At the ML-r2SCAN on a learned potential's paths level, Cr diffusion via vacancies in TaCrO4 (Pnna) (ion charge: 3, path: the easiest) shows a migration barrier Em of 3.24 eV.